According to ML-r2SCAN+rVV10, Pr3IrTe4 (space group Cc) has a ΔH_f of -1.5 eV/atom.

According to ML-HSE06, AgMg2GaTe4 (space group R-3) has a ΔH_f of -0.7 eV/atom.

According to ML-r2SCAN, ScCuGe (space group Pnma) has a ΔH_f of -0.7 eV/atom.

According to ML-r2SCAN+rVV10, Sr4NiOsSe7 (space group Ama2) has a ΔH_f of -1.5 eV/atom.

At the ML-HSE06 level, GaAs3O9 (space group C2/c) shows a ΔH_f of -1.3 eV/atom.

According to ML-r2SCAN, Cu6Ca5Ga (space group Cmmm) has a ΔH_f of -0.1 eV/atom.

At the ML-r2SCAN level, RuSiO5 (space group P2) shows a ΔH_f of -1.7 eV/atom.

According to ML-r2SCAN, Er10Zn20Ga15Ag2Au3 (space group R3m) has a ΔH_f of -0.5 eV/atom.